{"formula": "intermetallic Fe6IrPt", "sg": "P4/mmm", "xc": "ML-r2SCAN", "resistivity times mean free path along worst axis [×10⁻¹⁶ Ω m²]": 13.5}
{"formula": "intermetallic WPd6Cu", "sg": "Ibca", "xc": "ML-r2SCAN", "resistivity times mean free path along worst axis [×10⁻¹⁶ Ω m²]": 26.8}
{"formula": "intermetallic Zr3Pd4Ni4", "sg": "Immm", "xc": "ML-r2SCAN", "resistivity times mean free path along worst axis [×10⁻¹⁶ Ω m²]": 26.0}
{"formula": "intermetallic Ni6CoZr2", "sg": "C2/m", "xc": "ML-r2SCAN", "resistivity times mean free path along worst axis [×10⁻¹⁶ Ω m²]": 17.8}
{"formula": "intermetallic CaIrAl2", "sg": "R-3m", "xc": "ML-r2SCAN", "resistivity times mean free path along worst axis [×10⁻¹⁶ Ω m²]": 96}
{"formula": "BaSr7Ni8As7P3", "sg": "Cmm2", "xc": "ML-r2SCAN", "resistivity times mean free path along worst axis [×10⁻¹⁶ Ω m²]": 131}
{"formula": "intermetallic PdCu2Al4", "sg": "I4/mmm", "xc": "ML-r2SCAN", "resistivity times mean free path along worst axis [×10⁻¹⁶ Ω m²]": 13.8}
{"formula": "intermetallic La3RhTl", "sg": "Pnma", "xc": "ML-r2SCAN+rVV10", "resistivity times mean free path along worst axis [×10⁻¹⁶ Ω m²]": 42.6}
{"formula": "intermetallic CoPt3", "sg": "Imm2", "xc": "ML-r2SCAN", "resistivity times mean free path along worst axis [×10⁻¹⁶ Ω m²]": 12.3}
{"formula": "zirconium palladium germanide Zr3PdGe3", "sg": "Imm2", "xc": "ML-r2SCAN", "resistivity times mean free path along worst axis [×10⁻¹⁶ Ω m²]": 33.8}
{"formula": "Sb3Cu2Zn7", "sg": "P4/nmm", "xc": "ML-r2SCAN", "resistivity times mean free path along worst axis [×10⁻¹⁶ Ω m²]": 60}
{"formula": "intermetallic LaAl4Pd", "sg": "Pmma", "xc": "ML-r2SCAN", "resistivity times mean free path along worst axis [×10⁻¹⁶ Ω m²]": 26.8}